Estimates for ideal, clean interfaces

R-3m Y2C(0001) on R-3m MoB2(10-11) was studied in estimated r2SCAN+rVV10, where its interfacial work of separation equals 3.37 J m-2.
Within estimated r2SCAN+rVV10, the P2₁3 RhSi(111)/R3̄m RbLuO₂(101̄4) interface (remark: this method failed a lab check: work of separation) is found to have an interfacial work of separation of 1.07 J m-2.
Within estimated r2SCAN+rVV10, the P6̄m2 MoC(101̄1)/I4/mmm Pt₂Si(101) interface is found to have an interfacial work of separation of 3.02 J m-2.
Within estimated r2SCAN+rVV10, the P6₃mc InN(101̄0)/F4̄3m BeTe(100) interface is found to have an interfacial work of separation of 2.07 J m-2.
Within estimated r2SCAN+rVV10, Cmc21 Sr2Nb2O7(010) on Cmc21 ZrGeTe4(010) is found to have an interfacial work of separation of 0.23 J m-2.
Within estimated r2SCAN+rVV10, P4/mmm MnPt(101) on Fm-3m PbF2(111) (remark: this method failed a lab check: work of separation) is found to have an interfacial work of separation of 0.86 J m-2.
the P6₃/mmc Er(0001)/P3̄m1 Li₂CeP₂(0001) interface was studied in estimated r2SCAN+rVV10 (remark: this method failed a lab check: work of separation), where its interfacial work of separation equals 1.64 J m-2.
Pm-3m CuAu3(110) on Fm-3m Ag(111) was studied in estimated r2SCAN+rVV10, where its interfacial work of separation equals 2.26 J m-2.
Pnnm OsP2(010) on P63/mmc BN(0001) was studied in estimated r2SCAN+rVV10, where its interfacial work of separation equals 0.34 J m-2.
Within estimated r2SCAN+rVV10, the C2/m Nb₂Se(001)/P2₁/m NbSe₃(001) interface is found to have an interfacial work of separation of 0.75 J m-2.
Within estimated r2SCAN+rVV10, CuAu(101) on V-ended V3Si(001) (A15 structure) (remark: this method has passed no lab check, and failed one on pairs that react) is found to have an interfacial work of separation of 3.15 J m-2.
the R3̄m TlBiS₂(101̄4)/Fm3̄m CsF(110) interface was studied in estimated r2SCAN+rVV10, where its interfacial work of separation equals 0.43 J m-2.